{"compound": "Rb2Zn(CO3)2", "space_group": "C2/m", "method": "ML-r²SCAN shifted to the HSE06 gap", "refractive index at 589 nm": 1.65}
{"compound": "RbNa(NH2)2", "space_group": "P6222", "method": "ML-DFT-r2SCAN", "electron polaron mass [m_e]": 0.93}
{"compound": "Na3Sn2ClF6", "space_group": "R-3c", "system": "Sb_Sn, at the chemical potential limit most favorable to the defect", "method": "ML-r²SCAN with HSE06 band edges", "remark": "further charges may be stable", "formation energy with Fermi level at valence band top (charge +1) [eV]": -1.27}
{"compound": "Pt5Cu2Ag", "space_group": "I4/mmm", "method": "ML-DFT-r2SCAN", "width of hyperbolic range [eV]": 0.000}
{"compound": "SrMg2AuSn", "space_group": "I4mm", "method": "ML-DFT-r2SCAN", "permittivity at 633 nm (ε2)": 24.9}
{"compound": "BaNdCN3", "space_group": "P21/c", "system": "at 300 K", "method": "ML-DFT-r2SCAN", "median lifetime (heat carriers) [ps]": 5.7}
{"compound": "YFe3PtPb2S4", "space_group": "P-3m1", "method": "ML-DFT-r2SCAN", "states at Fermi level [per eV per atom]": 0.388}
{"compound": "antifluorite Na2O", "method": "ML-DD-r²SCANH", "excess of the least direct gap over the band gap by DD-r2SCANH [eV]": 0.028}